These calculated values have been blurred a little, so none is exact

We ran approximate r2SCAN on F_O with a neighbouring V_O with charge +1 in ZrO2 (tetragonal) (remark: At the highest saddle the closed shell isn't the lowest electronic state) and found that its long-range migration barrier (within the (0 0 1) plane) is 2.44 eV.
When W_int carrying total charge +2 in bixbyite Sc2O3 (unpaired electrons: 2) is calculated with approximate r2SCAN, the long-range migration barrier (in all three dimensions) is 2.53 eV.